Formula  Space group  Case  Method  Work function [eV]
In15 Mg3 Pd1 Si3  P6/mmm, No. 191  (10-12)-oriented surface  ML-r2SCAN+rVV10  4.03
S5 V6  C2/m, No. 12  (001)-oriented surface  ML-GGA-PBEsol  4.04
Ba1 C3 Co5 Ge2 La3  P3, No. 143  (12-31)-oriented surface  ML-r2SCAN meta-GGA  2.89
NbZn3  P21/m  (001) surface  ML-r2SCAN meta-GGA  4.37
FeB-type ThSi  -  (102)-oriented surface  ML-r2SCAN+rVV10  3.28
P1 Zr3  Cmcm, No. 63  (150)-oriented surface  ML-r2SCAN meta-GGA  3.69
C16 La1 Mo8 Ti7  P-1, No. 2  (301)-oriented surface  ML-GGA-PBEsol  3.72
S6 Sc3 Y2  P-31c, No. 163  (10-10)-oriented surface  ML-r2SCAN meta-GGA  3.41
MgCu5Ge2  Immm  (110) surface  ML-r2SCAN meta-GGA  4.15
Ti4PtOs  C2/m  (101) surface  ML-r2SCAN meta-GGA  3.79
Se1 Si1 Zr1  Cmcm, No. 63  (110)-oriented surface  ML-r2SCAN meta-GGA  4.73
Nb3VO8  Cm  (021) surface  ML-r2SCAN meta-GGA  3.83
Cr1 N3 Ti2  P4/nmm, No. 129  (201)-oriented surface  ML-r2SCAN meta-GGA  3.26
In1 Mg2  P6₃/mmc, No. 194  (10-12)-oriented surface  ML-r2SCAN meta-GGA  3.81
Au2 Sc1  I4/mmm, No. 139  (411)-oriented surface  ML-r2SCAN meta-GGA  3.97
Th3Te2C  P4132  (211) surface  ML-r2SCAN meta-GGA  2.92